Machine-learning estimates, not calculations

{"compound": "interface between vanadium (110) and C-terminated antiperovskite-type Ti₃AlC (111)", "method": "ML-estimated r²SCAN+rVV10", "remark": "this method has passed no lab check, and failed one on pairs that react", "work of interfacial separation per unit area [J m-2]": 5.46}
{"compound": "P63/mmc PtSn(10-10) on Pm-3m TiRu(111)", "method": "ML-estimated r²SCAN+rVV10", "interface separation energy [J m-2]": 3.1}
{"compound": "Im-3m Cr(100) on Pnma MoGe2(101)", "method": "ML-estimated r²SCAN+rVV10", "interface separation energy [J m-2]": 3.22}
{"compound": "P6/mmm LaGa₂ (0001) on top of P4/mmm NbIr (101)", "method": "ML-estimated r²SCAN+rVV10", "interface separation energy [J m-2]": 3.25}